Surrogate-model predictions

Formula  Theory  Remark  Result
K2Te(110)/RbF(100) stack  ML-r2SCAN+rVV10  -  ideal work of separation (W_sep) 0.2 J/m^2
Pt(100)/YMg(111) stack  ML-r2SCAN+rVV10  -  ideal work of separation (W_sep) 4.6 J/m^2
Pm-3m CuAu3(110) on C2/m NiPS3(001)  ML-r2SCAN+rVV10  this method failed a lab check: work of separation  ideal work of separation (W_sep) 0.9 J/m^2
Pm-3m ScAl3(110) on P4/mmm BaNb7O9(001)  ML-r2SCAN+rVV10  -  ideal work of separation (W_sep) 1.7 J/m^2
Cd(0001) on a SrO-terminated SrTiO3(001) substrate  ML-r2SCAN+rVV10  this method failed a lab check: a work of adhesion's change between two substrates  separation work 0.6 J/m^2
Fm-3m Pd(100) on I4/mmm Bi2O2Se(103)  ML-r2SCAN+rVV10  this method failed a lab check: work of separation  ideal work of separation (W_sep) 1.8 J/m^2
Fm-3m TaC(100) on P21/c Ag2SiS3(001)  ML-r2SCAN+rVV10  this method failed a lab check: work of separation  ideal work of separation (W_sep) 0.8 J/m^2
Tb(0001)/HoHg(111) stack  ML-r2SCAN+rVV10  -  ideal work of separation (W_sep) 2.4 J/m^2
Ir(001) on GeO2(100) (rutile structure)  ML-r2SCAN+rVV10  this method failed a lab check: a work of adhesion's change between two substrates  separation work 1.4 J/m^2
LiTl(110)/YGe3(021) stack  ML-r2SCAN+rVV10  -  ideal work of separation (W_sep) 1.3 J/m^2
Sc(0001) on a Zr-terminated Zr2SnC(0001) substrate  ML-r2SCAN+rVV10  this method has passed no lab check, and failed one on pairs that react  separation work 3 J/m^2
Cmcm CaAg(001) on P-62m TaN(10-10)  ML-r2SCAN+rVV10  -  ideal work of separation (W_sep) 2.6 J/m^2
Hf(0001)/hexagonal NbN(10-11) stack  ML-r2SCAN+rVV10  -  ideal work of separation (W_sep) 4.2 J/m^2
Ni3P(101)/ScB2(10-11) stack  ML-r2SCAN+rVV10  -  ideal work of separation (W_sep) 3.7 J/m^2
V2AlC(0001)/TiAl3(112) stack  ML-r2SCAN+rVV10  -  ideal work of separation (W_sep) 4.4 J/m^2
Fm-3m NiO(100) on P-421m BaS3(100)  ML-r2SCAN+rVV10  -  ideal work of separation (W_sep) 0.7 J/m^2
Ir3Si(101)/TaNi3(010) stack  ML-r2SCAN+rVV10  -  ideal work of separation (W_sep) 5.3 J/m^2
Pt(111)/Sr3BiN(110) stack  ML-r2SCAN+rVV10  this method failed a lab check: work of separation  ideal work of separation (W_sep) 1.7 J/m^2
I41md TaP(001) on Fm-3m KBr(100)  ML-r2SCAN+rVV10  this method failed a lab check: work of separation  ideal work of separation (W_sep) 0.7 J/m^2
Pb(111)/TiSi2(010) [Cmcm] stack  ML-r2SCAN+rVV10  -  ideal work of separation (W_sep) 1.8 J/m^2
Pm-3m YPt3(110) on R-3m KHoS2(10-14)  ML-r2SCAN+rVV10  this method failed a lab check: work of separation  ideal work of separation (W_sep) 1.8 J/m^2
Sr2Si(010)/In6S7(001) stack  ML-r2SCAN+rVV10  -  ideal work of separation (W_sep) 1.6 J/m^2
NiAl(110)/Co2MnSi(111) stack  ML-r2SCAN+rVV10  -  ideal work of separation (W_sep) 3.5 J/m^2
Ta2GaC(0001)/Nd2O2Te(103) stack  ML-r2SCAN+rVV10  this method failed a lab check: work of separation  ideal work of separation (W_sep) 2 J/m^2
YMg(110)/Ni5Ge3(100) stack  ML-r2SCAN+rVV10  -  ideal work of separation (W_sep) 3.3 J/m^2
Nb3Au(111)/CaF2(111) stack  ML-r2SCAN+rVV10  this method failed a lab check: work of separation  ideal work of separation (W_sep) 1 J/m^2
Im-3m Mo(100) on Fd-3m LaPt2(110)  ML-r2SCAN+rVV10  -  ideal work of separation (W_sep) 3.6 J/m^2
I4/mcm Mo2B(001) on Pm-3m Ni3Si(100)  ML-r2SCAN+rVV10  -  ideal work of separation (W_sep) 6.3 J/m^2
FeRh(100)/KHoS2(10-14) stack  ML-r2SCAN+rVV10  this method failed a lab check: work of separation  ideal work of separation (W_sep) 1.8 J/m^2
Ta2Si(101)/ScNbO4(010) stack  ML-r2SCAN+rVV10  this method failed a lab check: work of separation  ideal work of separation (W_sep) 1.4 J/m^2
Pnma AlO2H(100) on P4/nmm LaSF(001)  ML-r2SCAN+rVV10  -  ideal work of separation (W_sep) 0.3 J/m^2
PaIr3(111)/LaInO3(110) stack  ML-r2SCAN+rVV10  this method failed a lab check: work of separation  ideal work of separation (W_sep) 2.7 J/m^2